Estimated by a model fitted to DFT

Within ML-HSE06, the Cu_Si-Sr_Si pair in zircon-type HfSiO4 (remark: shallow levels aren't counted) is found to have a transition level above valence band (-1/-2) of 2.39 eV.